V$_{12}$PtGe$_{3}$(0 0 1) (Pmmm) | ML-RPBE | ΔE_OH* (RPBE): -1.66 eV
rhenium(0001) on top of rock salt-type potassium bromide (001) | ML-r²SCAN+rVV10 with HSE06 band edges | electron injection barrier: 2.25 eV
lead(001) on top of γ-LiAlO2-type lithium aluminate (100) | ML-r²SCAN+rVV10 with HSE06 band edges | electron injection barrier: 2.40 eV
LaGa$_{0.5}$Sc$_{0.5}$O$_{3}$/silver niobate heterostructure on SrTiO$_{3}$(001) | an ML model of a dielectric-dependent hybrid + spin-orbit coupling (remark: this method failed a lab check) | conduction band offset E$_{c}$(AgNbO$_{3}$) − E$_{c}$(LaGa$_{0.5}$Sc$_{0.5}$O$_{3}$): -3.62 eV
sodium(110) on top of scheelite-type calcium tungstate (112) | ML-r²SCAN+rVV10 with HSE06 band edges | electron injection barrier: 0.46 eV
Sn$_{2}$GeAs$_{4}$(11-20) (P3m1) | ML-r²SCAN+rVV10 | surface energy σ: 0.73 J m-2
a-Nb$_{2}$O$_{5}$-TiO$_{2}$-Lu$_{2}$O$_{3}$ (molar ratio 46.6:47.3:6.1) | ML-r²SCAN+rVV10 (remark: a learned potential made the glass) | mass density: 4.61 g/cm^3
TlVGeBr$_{3}$Cl$_{3}$ (P-1) | ML-r²SCAN+U+rVV10 | conduction-band effective mass: 6.7 m_0